GeSb2Te7 (R-3m); ML-r2SCAN+rVV10; mean atomic volume: 30.9 Å³ per atom
orthorhombic gallium orthovanadate (GaVO4) (C2221), (011) surface plane; ML-DFT-r2SCAN; mean of the two principal surface stresses (tension positive): 0.02 N/m
cubic Zr6IrPd (Pm-3); ML-DFT-r2SCAN; average interband contribution to Im(ε) in the 800–2500 nm range: 50.9
Au(111) on a LaScO3(100) substrate; ML-r2SCAN+rVV10 (remark: this method failed a lab check); W_adh (upper limit 2 × metal surface energy): 0.93 J/m2